Estimated by a model fitted to DFT

| Crystal | Method | W_sep [J/m^2] |
|---|---|---|
| MoSi₂(001)/LuRh₂(100) interface | surrogate r2SCAN+rVV10 | 4.17 |
| P6422 TaSi2(10-11) on Fm-3m Ir(100) | surrogate r2SCAN+rVV10 | 5.22 |